Calculated results with some random noise added

Diffusing Mg interstitials with charge +2 in Si in Fd-3m (diamond-cubic) was studied in approximate r2SCAN, where its migration barrier (in all three dimensions) equals 1.47 eV.

Within approximate r2SCAN, substitutional Al on the B sublattice diffusing with a B vacancy [-3] in BAs in F-43m (zinc-blende) (remark: The r2SCAN search in 216 sites also met a path whose top is at only about 3.4 eV) is found to have a migration energy (in all three dimensions) of 3.9 eV.

La substituting for Ca adjacent to the F vacancy in α-CaF2 was studied in approximate HSE06 (remark: La_Ca–v_F(+2) is lower with its parts further apart), where its charge-conserving binding energy for La_Ca(+1) + v_F(+1) → La_Ca–v_F(+2) equals -1.05 eV.

Interstitial H next to interstitial H in BN in F-43m was studied in approximate HSE06, where its transition level above valence band (+2/0) equals 1.89 eV.

The Ca-on-Hf substitution and the Nb-on-Hf substitution on neighbouring sites in monoclinic HfO2 was studied in approximate HSE06, where its binding energy of the pair in charge state -3 equals -0.14 eV.

Within approximate HSE06, the C_Si-N_C pair in 3C-SiC is found to have an equilibrium binding energy at mid-gap of -0.04 eV.

Cl on O's site next to Si on Zn's site in wurtzite ZnO in P63mc was studied in approximate HSE06, where its binding energy (positive if they attract) (between neutral defects) equals -1.46 eV.

Within approximate HSE06, a complex of substitutional F on the O sublattice and Li substituting for Ga in β-Ga2O3 is found to have a +2/+1 level, VBM-referenced of 0.64 eV.